Output of a DFT surrogate for materials that may not exist (not calculations)

When CeNAt [#129] is calculated with ML-HSE06, the estimated direct band gap with SOC is 1.45 eV. When KSbBrF3 [#61] is calculated with ML-r²SCAN, the total magnetic moment per atom is 0.000 μB per atom. We ran ML-r²SCAN on Pd2Ni7 [P-31m] and found that its maximum plasma energy ħω_p is 6.39 eV. We ran ML-r2SCAN+rVV10 on Rb2Ba3Li4Sb4 [#20] and found that its crystallographic density D_x is 4.39 g cm⁻³. We ran ML-r²SCAN on Hf4Ti4V12Cu5Au15 [#123] and found that its crystallographic density D_x is 12.5 g cm⁻³. When Na3Ca2TaS6 [C2/m] is calculated with ML-r2SCAN with spin–orbit coupling, the conduction-electron spin splitting is 0.0 meV. When Al3CoP6O21 [#166] is calculated with ML-r2SCAN+U, the maximum spin moment within an atomic sphere is 3.00 μB. When Y4PdPTe2 [#10] is calculated with ML-r²SCAN, the reflectance at 550 nm is 29.6 %. When LiTlBiSbSe4 [P-3m1] is calculated with ML-r2SCAN+rVV10, the average sound velocity is 2.05 km s⁻¹. We ran ML-r²SCAN on Ga3SbAs2O9 [#160] and found that its maximum TSM electromechanical coupling k² is 5.1 %. We ran ML-r2SCAN+rVV10 on FrPrMnTe3 [#63] (remark: 4f moments left out) and found that its μ_0M is 0.000 T. We ran ML-r2SCAN with spin–orbit coupling on C10H9FN2O [#2] and found that its bandgap (r2SCAN, SOC included) is 3.19 eV. When Ra2AsI [R-3m] is calculated with ML-r2SCAN with spin–orbit coupling, the bandgap (r2SCAN, SOC included) is 1.38 eV. When Ag2Ge6Zn3 [#12] is calculated with ML-r²SCAN, the reflectance at 650 nm is 54.2 %. When the (110) surface of PdTi2O6 [C2/c] is calculated with ML-r²SCAN, the filled surface-state level above E_v is 0.181 eV. We ran ML-r²SCAN on ZrIr5Si3 [#176] and found that its lowest energy among non-FM spin configurations, referenced to FM is -1 meV per magnetic atom. We ran ML-r²SCAN on Sc6SiPAuC3 [#1] and found that its ratio of bulk modulus to shear modulus is 1.79. We ran ML-r²SCAN on HfPdPtGa [F-43m] and found that its DOS at the Fermi level is 0.470 per eV per atom. We ran ML-HSE06 on C4H10ClRhO3 [#4] and found that its estimated smallest direct gap is 4.29 eV. We ran ML-r2SCAN with spin–orbit coupling on Ra2YGaO5 [#14] and found that its valence-band spin splitting Δ_v is 0.00 meV. When a neutral vacant sulfur site (Vac_{S}) in Cu2ZnGeS4 (CZGS) [#31] is calculated with ML-r²SCAN, the ΔM_tot per vacancy is -0.001 μB. We ran ML-r2SCAN+U on Mn15VSi8O32 [#8] and found that its lowest energy among non-FM spin configurations, referenced to FM is -29 meV per magnetic atom. We ran ML-r2SCAN with spin–orbit coupling on Tl4V2In2SiCl14 [#13] and found that its SOC-induced spin-splitting parameter α (conduction band) is 0.0000 eV Å. We ran ML-r²SCAN on Ca2RhMoO6 [#14] (at 300 K) and found that its median heat-carrier lifetime is 7.6 ps.